Estimates for ideal, clean interfaces

When P4_2/mnm MoO2(100) on a P3_221 SiO2(01-11) substrate is calculated with ML-estimated r2SCAN+rVV10 (remark: this method failed a lab check: work of separation), the work of separation is 1.38 J/m².
We ran ML-estimated r2SCAN+rVV10 on Pm-3m FeNi3(110) on a Cmcm CsCuO(110) substrate (remark: this method failed a lab check: work of separation) and found that its work of separation is 0.47 J/m².
We ran ML-estimated r2SCAN+rVV10 on Ce(111) deposited on TaN(10−11) (ε-TaN type) (remark: this method has passed no lab check, and failed one on pairs that react) and found that its work of separation is 3.51 J/m².
We ran ML-estimated r2SCAN+rVV10 on P6_3mc CdSe(11-20) on a P2/c LuTaO4(010) substrate and found that its work of separation is 0.48 J/m².
When Fm-3m HfC(100) on P42/mnm MnF2(100) is calculated with ML-estimated r2SCAN+rVV10 (remark: this method failed a lab check: work of separation), the work of separation is 1.34 J/m².
We ran ML-estimated r2SCAN+rVV10 on P4/mbm Nb3B2(111) on a Fm-3m Au(110) substrate and found that its work of separation is 3.57 J/m².
We ran ML-estimated r2SCAN+rVV10 on Pm-3m LaPb3(110) on a P4_12_12 SiO2(100) substrate (remark: this method failed a lab check: work of separation) and found that its work of separation is 2.46 J/m².
We ran ML-estimated r2SCAN+rVV10 on Fd-3m Y2Ti2O7(110) on a Pnma Sr3SiO(100) substrate and found that its work of separation is 1.2 J/m².